Estimated by a model fitted to DFT

According to ML-predicted HSE, an arsenic–arsenic defect pair (As_N–As_N) in aluminium nitride has a pairing energy (isolated defects minus complex) for As_N^+1 + As_N^+1 ⇌ (As_N–As_N)^+2 of 1.31 eV. At the surrogate HSE level, an iodine–cobalt defect pair (I_O–Co_i) in corundum (aluminium oxide) shows a pairing energy (isolated defects minus complex) for I_O^+1 + Co_i^+1 ⇌ (I_O–Co_i)^+2 of -0.08 eV.